Properties predicted by machine learning for materials that may not exist

ScNbGe2 (Pmn2_1), (010)-oriented surface; ML-r2SCAN+rVV10; electron work function 3.8 eV
Sc3PN (Cmcm), (001)-oriented surface; ML-r²SCAN; electron work function 3.2 eV